Co13Pt6Li13 (space group No. 146); ML-r²SCAN; estimated band gap: 0.0 eV
Zr2RhGa (space group Amm2); ML-r²SCAN; estimated band gap: 0.0 eV